SnSiS3 in P2_1/c by ML-r²SCAN+rVV10 => cohesive energy (E_coh) 4.18 eV/atom
ordered Sr1.2Ca0.8AlBiTe2Se3 in P-1 by ML-r²SCAN+rVV10 => cohesive energy (E_coh) 3.96 eV/atom
CrSn15 in P-6m2 by ML-r²SCAN => cohesive energy (E_coh) 3.09 eV/atom
Ni6Zn9La5N15 in Pmmn by ML-r²SCAN => cohesive energy (E_coh) 4.30 eV/atom